# Predictions of a model fitted to DFT (not calculations)

ML-HSE run on K9CeSi4S12 in C2 finished: estimated band gap = 3.5 eV
ML-HSE run on trigonal Nb2CH in No. 156 finished: estimated band gap = 0.0 eV